RbCu4MgV3O13 in C2, No. 5 by ML-r²SCAN => energy offset of the next same-spin conduction band 0.02 eV
Ni3Mo2O6 in C2/m, No. 12 by ML-r2SCAN+U => energy offset of the next same-spin conduction band 0.08 eV